Neural-network predictions for materials that may not exist (not simulated directly)

NaScS2 (R-3m), (10-14) surface / ML-DFT (r2SCAN) / ionization potential 5.45 eV